Surrogate-model predictions

* Pm-3m TiTc(100) on Pm-3m PrCd(100): surrogate r2SCAN+rVV10 work of separation 3.7 J m-2
* Pm-3m TmAu(111) on top of P6_3/mmc WSe2(0001): surrogate r2SCAN+rVV10 (remark: this method failed a lab check: work of separation) work of separation 1.1 J m-2
* InTaO4(−111)–Nb(110) interface: surrogate r2SCAN+rVV10 (remark: this method failed a lab check: a work of adhesion's change between two substrates) work of separation 2.6 J m-2
* I4/m Zr5Te4(100) on P4/mmm MnPt(110): surrogate r2SCAN+rVV10 work of separation 1.8 J m-2
* P-4m2 Ga2AsP(100) [zincblende (110)] on top of Pnma Na2S5(110): surrogate r2SCAN+rVV10 work of separation 0.5 J m-2
* P-3m1 ZrTe2(0001) on top of Pnnm RuAs2(010): surrogate r2SCAN+rVV10 (remark: this method failed a lab check: work of separation) work of separation 0.4 J m-2
* I-42d AgAlSe2(101) on top of F-43m ScPdSb(110): surrogate r2SCAN+rVV10 work of separation 1.4 J m-2
* P-6m2 MoP(0001) on top of Pm-3m BaSnO3(100): surrogate r2SCAN+rVV10 (remark: this method failed a lab check: work of separation) work of separation 3.3 J m-2